Output of a DFT surrogate for possibly hypothetical materials.

formula; space group; method; efficiency of an ideal solar cell 0.5 μm thick by direct absorption [%]
Ba8BiH24O3; Cmce; ML-r2SCAN shifted to the HSE06 gap; 15.7
Sn2(PO4)I; P21/c; ML-r2SCAN shifted to the HSE06 gap + spin-orbit coupling; 4.4
NiSO3; R3c; ML-r2SCAN+U shifted to the HSE06 gap; 0.0
BaTiS3 (barium titanium sulfide); Pna21; ML-r2SCAN shifted to the HSE06 gap; 27.4
YPaS4; C2/m; ML-r2SCAN+rVV10 shifted to the HSE06 gap; 5.8
BaCdCl4 (barium cadmium chloride); I41/a; ML-r2SCAN+rVV10 shifted to the HSE06 gap; 0.0
YPrO3; Pnma; ML-r2SCAN shifted to the HSE06 gap; 0.0
O4H10N2P; P21/c; ML-r2SCAN+rVV10 shifted to the HSE06 gap; 0.0